Approximate values from a learned model for known or invented materials.

Calculations on bilayer LuS3 with ML-r2SCAN+rVV10 (remark: this method failed a lab check) yield a separation work of 0.353 J m-2. Calculations on HfTl2B6As2Se7 (P1, No. 1) with ML-r2SCAN+rVV10 yield an enthalpy of formation of -0.43 eV per atom.